formula  method  remark  estimated E$_{g}$ (Tauc) [eV]
a-WTiHfO$_{x}$ (W:Ti:Hf = 47:30:23)  ML-r²SCAN with HSE06's shift  a learned potential made the glass; this method failed a lab check  4.09
a-Hf–Te–Se (6 at.% Hf, 42 at.% Te and 52 at.% Se)  ML-r²SCAN with HSE06's shift  a learned potential made the glass; this method failed a lab check  0.79
a-La-Zr-O-N (cation ratio La:Zr = 81:19, N/(N+O) = 0.75)  ML-r²SCAN with HSE06's shift  a learned potential made the glass; this method failed a lab check  2.56
amorphous Fe54Si34Mg12 oxide  ML-r²SCAN with HSE06's shift  a learned potential made the glass; this method failed a lab check  4.27
amorphous Au73Mg27 oxide  ML-r²SCAN with HSE06's shift  a learned potential made the glass; this method failed a lab check  3.21
a-AlTiSiO$_{x}$ (Al:Ti:Si = 74:14:12)  ML-r²SCAN with HSE06's shift  a learned potential made the glass; this method failed a lab check  4.37
a-Zr-Sc-Nb-O-N (cation ratio Zr:Sc:Nb = 45:31:24, N/(N+O) = 0.09)  ML-r²SCAN with HSE06's shift  a learned potential made the glass; this method failed a lab check  3.87
a-La-B-Ba-O-N (cation ratio La:B:Ba = 76:13:11, N/(N+O) = 0.29)  ML-r²SCAN with HSE06's shift  a learned potential made the glass; this method failed a lab check  3.02
a-Ge–As–Se (41 at.% Ge, 5 at.% As and 54 at.% Se)  ML-r²SCAN with HSE06's shift  a learned potential made the glass; this method failed a lab check  1.14
a-InGaWO$_{x}$ (In:Ga:W = 63:21:16)  ML-r²SCAN with HSE06's shift  a learned potential made the glass; this method failed a lab check  3.25
a-BaZrSiAlO$_{x}$ (Ba:Zr:Si:Al = 29:27:24:20)  ML-r²SCAN with HSE06's shift  a learned potential made the glass; this method failed a lab check  5.59
a-KZrO$_{x}$ (K:Zr = 81:19)  ML-r²SCAN with HSE06's shift  a learned potential made the glass; this method failed a lab check  3.63
a-HfWO$_{x}$ (Hf:W = 89:11)  ML-r²SCAN with HSE06's shift  a learned potential made the glass; this method failed a lab check  4.29
a-BTiZrO$_{x}$ (B:Ti:Zr = 50:33:17)  ML-r²SCAN with HSE06's shift  a learned potential made the glass; this method failed a lab check  4.34
a-HfYSiO$_{x}$ (Hf:Y:Si = 87:10:3)  ML-r²SCAN with HSE06's shift  a learned potential made the glass; this method failed a lab check  5.51
a-SiAlO$_{x}$ (Si:Al = 64:36)  ML-r²SCAN with HSE06's shift  a learned potential made the glass; this method failed a lab check  6.51
a-HfBaO$_{x}$ (Hf:Ba = 66:34)  ML-r²SCAN with HSE06's shift  a learned potential made the glass; this method failed a lab check  5.40
amorphous Si71Al21Sr8 oxide  ML-r²SCAN with HSE06's shift  a learned potential made the glass; this method failed a lab check  6.82
a-Si–As–Se–S (4 at.% Si, 10 at.% As, 76 at.% Se and 10 at.% S)  ML-r²SCAN with HSE06's shift  a learned potential made the glass; this method failed a lab check  1.56
a-HfTaLaO$_{x}$ (Hf:Ta:La = 75:17:8)  ML-r²SCAN with HSE06's shift  a learned potential made the glass; this method failed a lab check  5.09
amorphous Si39W27Cu18B16 oxide  ML-r²SCAN with HSE06's shift  a learned potential made the glass; this method failed a lab check  4.38
a-Si-Zr-O-N (cation ratio Si:Zr = 88:12, N/(N+O) = 0.79)  ML-r²SCAN with HSE06's shift  a learned potential made the glass; this method failed a lab check  3.60
a-HfSiTaO$_{x}$ (Hf:Si:Ta = 76:16:8)  ML-r²SCAN with HSE06's shift  a learned potential made the glass; this method failed a lab check  5.28
a-As–Sb–Te (46 at.% As, 9 at.% Sb and 45 at.% Te)  ML-r²SCAN with HSE06's shift  a learned potential made the glass; this method failed a lab check  0.64
amorphous Ti38Bi36Fe26 oxide  ML-r²SCAN with HSE06's shift  a learned potential made the glass; this method failed a lab check  3.64
a-LaAlHfO$_{x}$ (La:Al:Hf = 37:34:29)  ML-r²SCAN with HSE06's shift  a learned potential made the glass; this method failed a lab check  5.67
amorphous Hf39La36Bi25 oxide  ML-r²SCAN with HSE06's shift  a learned potential made the glass; this method failed a lab check  3.77
amorphous Co55Ti45 oxide  ML-r²SCAN with HSE06's shift  a learned potential made the glass; this method failed a lab check  3.87
amorphous Si43P33Na24 oxide  ML-r²SCAN with HSE06's shift  a learned potential made the glass; this method failed a lab check  7.01
a-SiGeBiO$_{x}$ (Si:Ge:Bi = 72:22:6)  ML-r²SCAN with HSE06's shift  a learned potential made the glass; this method failed a lab check  5.71
amorphous Ge22Se57Te21  ML-r²SCAN with HSE06's shift  a learned potential made the glass; this method failed a lab check  1.30
a-HfTaZrO$_{x}$ (Hf:Ta:Zr = 85:8:7)  ML-r²SCAN with HSE06's shift  a learned potential made the glass; this method failed a lab check  5.14